HfC(100) (Fm-3m)/Mg2Si(111) (Fm-3m) stack by ML-r²SCAN+rVV10 => shortest interfacial contact distance 2.17 Å
PdAs2(110) (Pa-3)/AlP(110) (F-43m) stack by ML-r²SCAN+rVV10 => shortest interfacial contact distance 2.31 Å